Estimates, from a fitted model

For each compound: ML-estimated direct gap [eV]; ML-estimated T_m [K]; ML-estimated energy gap [eV]
lanthanum sulfide iodide (LaSI), 3.38 1548 3.53
RuS1.773O0.197, 1.66 1717 1.33
trigonal K2RuC2 (P-3m1), 2.00 1136 1.88
TaRhSn, 2.16 1896 1.37
Cs4Ag3Bi9O17, 2.81 1058 2.52
Zn13SiAg2Se9S7, 2.75 1357 2.44
AgPrO2, 4.13 1944 3.29
LuHSO5, 7.55 1143 7.12